Machine-learning estimates, not calculations

Q: What does surrogate r2SCAN+rVV10 give for the cubic NiMnSb(100)/cubic KCl(100) interface (remark: this method failed a lab check: work of separation)?
A: The separation work is 0.5 J/m^2.

Q: What does surrogate r2SCAN+rVV10 give for I4/mmm TiAl3(001) on I-4 Cu2ZnSnS4(100) (remark: this method failed a lab check: work of separation)?
A: The separation work is 2.3 J/m^2.